Surrogate-model predictions for known or invented materials (not first-principles results)

Calculations on Ba3InAl2O8 (barium indium aluminum oxide) (P2/c) with ML-r2SCAN yield a hole mass of 4.3 m_e.